# Predictions of a model fitted to DFT (not calculations)

ML-r2SCAN+D3 predicts that Ge0.16As0.25Se0.09S0.5 glass (remark: a learned potential made the glass) has an energy of formation of -0.15 eV per atom.
ML-r2SCAN with HSE06's shift predicts that Te0.51Pb0.36B0.13O1.575 glass (remark: a learned potential made the glass; this method failed a lab check) has an estimated optical band gap (Tauc) of 3.57 eV.
ML-r²SCAN predicts that CsUO3Cl (P21/m) has an electronic dielectric constant of 3.27.
ML-r2SCAN+rVV10 predicts that CaTe9Ru2 (P21, #4) has a hole effective mass m_h* of 1.29 mₑ.
ML-r2SCAN, quasi-harmonic to first order predicts that ZrTi2Pd8 (C2/m, #12) has an average linear CTE at room temperature (r2SCAN) of 11.5 ppm/K.
ML-r²SCAN gives Ta3BeZnMoO8 (P-1, #2) an electronic dielectric constant of 7.34.
ML-r²SCAN predicts that HoScOs (Pnma, #62) has a resistivity ρ at 300 K of 59 μΩ·cm.
ML-r2SCAN+U predicts that KFePtO4 (C2/c, #15) has a hole effective mass m_h* of 3.3 mₑ.
ML-r2SCAN+rVV10 predicts that Sr13Bi3Ir3IBr6 (Pmma) has an intraband plasma frequency of 1.22 eV.
ML-r2SCAN+U gives AgRhF4 (P-1, #2) an estimated energy gap of 1.46 eV.
ML-r2SCAN+U and HSE06 predicts that Cd3Ti9O16 (P-4m2, #115) has an electronic dielectric constant of 5.67.
ML-r²SCAN predicts that MgTa4O11 (P6322, #182) has a bulk elastic modulus of 198 GPa.